Surrogate-model predictions

Q: What does ML-r2SCAN+rVV10 give for L12 ScRh₃(111) with a D8m W₅Si₃(101) overlayer?
A: The separation work is 4.84 J/m2.

Task: estimate the ML-r2SCAN+rVV10 result for orthorhombic CsCuO(110) with a cubic LaB₆(111) overlayer (remark: this method failed a lab check: work of separation).
Answer: separation work 0.48 J/m2

Task: estimate the ML-r2SCAN+rVV10 result for tetragonal TaAs(101) with a tetragonal Ti₅Si₄(100) overlayer.
Answer: separation work 3.4 J/m2

Q: What does ML-r2SCAN+rVV10 give for Cd(0001) on top of Sr-terminated SrZrO₃(010) (orthorhombic perovskite structure) (remark: this method failed a lab check: a work of adhesion's change between two substrates)?
A: The ideal work of separation (W_sep) is 0.71 J/m2.

Task: estimate the ML-r2SCAN+rVV10 result for tetragonal WO₃(001) with a B1 KF(100) overlayer.
Answer: separation work 0.14 J/m2

Q: What does ML-r2SCAN+rVV10 give for tetragonal PbTiO₃(100) with a tetragonal CrO₂(101) overlayer (remark: this method failed a lab check: work of separation)?
A: The separation work is 1.67 J/m2.

Task: estimate the ML-r2SCAN+rVV10 result for hexagonal TlInS₂(0001) with a delafossite PtCoO₂(0001) overlayer (remark: this method failed a lab check: work of separation).
Answer: separation work 1.45 J/m2

Q: What does ML-r2SCAN+rVV10 give for R-3m Sb2Te3(0001) on P4/nmm SrTiN2(001)?
A: The separation work is 0.6 J/m2.

Task: estimate the ML-r2SCAN+rVV10 result for Pt3Sn(111) on Si3N4(10−10) (β-silicon nitride structure) (remark: this method failed its lab check).
Answer: ideal work of separation (W_sep) 2.15 J/m2

Task: estimate the ML-r2SCAN+rVV10 result for cubic LuPd(100) with a tetragonal Ti₄O₅(101) overlayer.
Answer: separation work 2.83 J/m2

Q: What does ML-r2SCAN+rVV10 give for cubic ZrN(100) with an orthorhombic Mo₂C(010) overlayer?
A: The separation work is 3.04 J/m2.

Q: What does ML-r2SCAN+rVV10 give for monoclinic PbTi₃O₇(100) with a cubic BaF₂(110) overlayer?
A: The separation work is 0.45 J/m2.

Q: What does ML-r2SCAN+rVV10 give for rhombohedral MoS₂(0001) with a cubic Laves phase MgCu₂(111) overlayer (remark: this method failed a lab check: work of separation)?
A: The separation work is 0.95 J/m2.

Q: What does ML-r2SCAN+rVV10 give for orthorhombic PtGe₂(110) with a trigonal Ag₂F(101̄0) overlayer?
A: The separation work is 1.63 J/m2.

Task: estimate the ML-r2SCAN+rVV10 result for CsCl-type ErMg(100) with a cubic MgPd(100) overlayer.
Answer: separation work 3.23 J/m2

Task: estimate the ML-r2SCAN+rVV10 result for cubic TaN(100) with a NaCl-type LaBi(100) overlayer.
Answer: separation work 1.23 J/m2

Q: What does ML-r2SCAN+rVV10 give for Ga(010) on top of GaN(101̄0) (wurtzite structure) (remark: this method failed its lab check)?
A: The ideal work of separation (W_sep) is 1.97 J/m2.

Task: estimate the ML-r2SCAN+rVV10 result for Cmcm NiB(010) on Fm-3m Co2FeAl(111).
Answer: separation work 4.22 J/m2

Q: What does ML-r2SCAN+rVV10 give for half-Heusler ThNiSn(100) with a rhombohedral AgInO₂(011̄2) overlayer?
A: The separation work is 1.84 J/m2.

Q: What does ML-r2SCAN+rVV10 give for monoclinic HgCdO₂(010) with a rhombohedral Sb(0001) overlayer (remark: this method failed a lab check: work of separation)?
A: The separation work is 0.56 J/m2.

Task: estimate the ML-r2SCAN+rVV10 result for ferroelectric orthorhombic HfO₂(100) with a monoclinic ScNbO₄(010) overlayer.
Answer: separation work 2.8 J/m2

Task: estimate the ML-r2SCAN+rVV10 result for cubic SrS(100) with a cubic AlAs(110) overlayer.
Answer: separation work 0.39 J/m2

Task: estimate the ML-r2SCAN+rVV10 result for R-3m CsICl2(10-11) on I4/mmm La2O2Te(103).
Answer: separation work 1.06 J/m2

Task: estimate the ML-r2SCAN+rVV10 result for orthorhombic NaAlF₄(010) with an antifluorite K₂S(110) overlayer.
Answer: separation work 0.52 J/m2